Values estimated by a neural network for known or invented materials (not calculations):

crystal; space group; method; result
As₂BaMgSr; C2/c; ML-r2SCAN+rVV10; electron mass (along c) 0.6 m_e
Nb₃O₄₈Sb₃Sn₂V₁₂; P4̄2₁c; ML-r2SCAN shifted to the HSE06 gap; direct absorption at 589 nm 0 per μm